Estimates from a network trained on simulations for real and hypothetical materials (not simulated directly):

Task: estimate the ML-r2SCAN+rVV10 result for single-layer WSSe (Se side down) in contact with IrTe2.
Answer: energy per unit area to separate the interface into unrelaxed slabs 0.3 J/m2

Q: What does ML-r2SCAN+rVV10 give for single-layer HfSe2 in contact with ZrSiSe?
A: The energy per unit area to separate the interface into unrelaxed slabs is 0.3 J/m2.

Task: estimate the ML-r2SCAN+rVV10 result for single-layer MoSSe (S side down) in contact with PdTe2.
Answer: energy per unit area to separate the interface into unrelaxed slabs 0.3 J/m2

Task: estimate the ML-r2SCAN+rVV10 result for monolayer ZrSe2 on TaC(100).
Answer: energy per unit area to separate the interface into unrelaxed slabs 1.0 J/m2

Task: estimate the ML-r2SCAN+rVV10 result for monolayer WSSe (Se side down) on Cu(111).
Answer: energy per unit area to separate the interface into unrelaxed slabs 0.7 J/m2

Q: What does ML-r2SCAN+rVV10 give for single-layer MoS2 in contact with VN (100)?
A: The energy per unit area to separate the interface into unrelaxed slabs is 0.7 J/m2.

Task: estimate the ML-r2SCAN+rVV10 result for single-layer phosphorene in contact with VS2.
Answer: energy per unit area to separate the interface into unrelaxed slabs 0.3 J/m2

Task: estimate the ML-r2SCAN+rVV10 result for single-layer h-BN in contact with Mo (111).
Answer: energy per unit area to separate the interface into unrelaxed slabs 0.5 J/m2

Q: What does ML-r2SCAN+rVV10 give for single-layer WSSe (S side down) in contact with Ca2N?
A: The energy per unit area to separate the interface into unrelaxed slabs is 1.7 J/m2.

Task: estimate the ML-r2SCAN+rVV10 result for single-layer HfS2 in contact with Nb (110).
Answer: energy per unit area to separate the interface into unrelaxed slabs 2.5 J/m2

Task: estimate the ML-r2SCAN+rVV10 result for single-layer TiS3 in contact with Mo (110).
Answer: energy per unit area to separate the interface into unrelaxed slabs 5.5 J/m2

Task: estimate the ML-r2SCAN+rVV10 result for single-layer BiOBr in contact with Td-MoTe2.
Answer: energy per unit area to separate the interface into unrelaxed slabs 0.2 J/m2

Task: estimate the ML-r2SCAN+rVV10 result for single-layer MoTe2 in contact with Zr (0001).
Answer: energy per unit area to separate the interface into unrelaxed slabs 1.7 J/m2

Task: estimate the ML-r2SCAN+rVV10 result for single-layer MoSi2N4 in contact with ZrN (100).
Answer: energy per unit area to separate the interface into unrelaxed slabs 0.7 J/m2

Task: estimate the ML-r2SCAN+rVV10 result for single-layer HfSe2 in contact with VTe2.
Answer: energy per unit area to separate the interface into unrelaxed slabs 0.3 J/m2

Q: What does ML-r2SCAN+rVV10 give for monolayer PtTe2 on Rh(111)?
A: The energy per unit area to separate the interface into unrelaxed slabs is 2.0 J/m2.